Machine-learning estimates (not simulated directly):

ML-r²SCAN gives NaInP2S6 in P-1, no. 2 an estimated E_gap of 2.39 eV.

ML-r²SCAN gives K3La4Y2Nb3O18 in C2/m, no. 12 an estimated E_gap of 3.65 eV.